Mg(0001)/SiC(111)B (F4̄3m) junction
functional: ML-r²SCAN+rVV10
remark: this method failed a lab check
work per unit area to separate the interface into two free surfaces: 3.08 J/m²

P4/nmm NdOBr(001) on C2/m HgCdO2(100)
functional: ML-r²SCAN+rVV10
remark: this method failed a lab check
work per unit area to separate the interface into two free surfaces: 0.36 J/m²

P63/mmc MoTe2(0001) on Pm-3m SrTiO3(110), fit 2
functional: ML-r²SCAN+rVV10
remark: this method failed a lab check
work per unit area to separate the interface into two free surfaces: 0.32 J/m²

P-6m2 TaN(10-10) on Pnma YScO3(001)
functional: ML-r²SCAN+rVV10
remark: this method failed a lab check
work per unit area to separate the interface into two free surfaces: 1.98 J/m²